Machine-learning estimates, not calculations

## monoclinic HfO2 (P21/c), F on O's site next to La on Hf's site
ML-estimated HSE06 results
remark: shallow levels aren't counted
transition level above valence band (+1/0): 0.51 eV